Ba2V3O8(310) surface in C2/m, No. 12 was studied in ML-r2SCAN+U, where its surface energy σ equals 0.56 J/m2.
Within ML-r2SCAN+rVV10, the (110) surface of BiPtO4 in C2/c is found to have a surface energy σ of 1.02 J/m2.
Within ML-DFT-r2SCAN, the (111) surface of Na3RhPd2Sn3 in Pmma is found to have a surface energy σ of 0.68 J/m2.
Ba2SiP2(011) surface in P21/c, No. 14 was studied in ML-r2SCAN+rVV10, where its surface energy σ equals 0.70 J/m2.
TaY5(100) surface in Cmmm, No. 65 was studied in ML-r2SCAN+rVV10, where its surface energy σ equals 1.12 J/m2.
Within ML-DFT-r2SCAN, Rh6Co7Fe16(311) surface in Fm-3m, No. 225 is found to have a surface energy σ of 2.51 J/m2.
Within ML-DFT-r2SCAN, the (10-10) surface of Ba8Sr12In6Ag3Ir in P63/mmc is found to have a surface energy σ of 0.44 J/m2.
Within ML-DFT-r2SCAN, Ag8Ga8OSe7S8(11-1) surface in P1, No. 1 is found to have a surface energy σ of 0.38 J/m2.
Within ML-DFT-r2SCAN, RbSbTe2(01-12) surface in R-3m, No. 166 is found to have a surface energy σ of 0.18 J/m2.
Within ML-DFT-r2SCAN, the (20-1) surface of Ca2AuP2 in C2/m is found to have a surface energy σ of 0.61 J/m2.
Na3GdHf2O4N2(131) surface in C2/m, No. 12 was studied in ML-DFT-r2SCAN, where its surface energy σ equals 0.91 J/m2.
Within ML-DFT-r2SCAN, CaZrAl4(111) surface in F-43m, No. 216 is found to have a surface energy σ of 1.24 J/m2.
Within ML-DFT-r2SCAN, ordered Ba0.5Sr0.5CuAs(10-10) surface in P-3m1, No. 164 is found to have a surface energy σ of 0.88 J/m2.
Sc2TiCo2(010) surface in C2/c, No. 15 was studied in ML-DFT-PBEsol, where its surface energy σ equals 1.74 J/m2.
Within ML-r2SCAN+rVV10, Li2HgSnTe4(230) surface in Pmn21, No. 31 is found to have a surface energy σ of 0.30 J/m2.
Within ML-DFT-r2SCAN, KGdCuWO6(013) surface in P21, No. 4 is found to have a surface energy σ of 0.81 J/m2.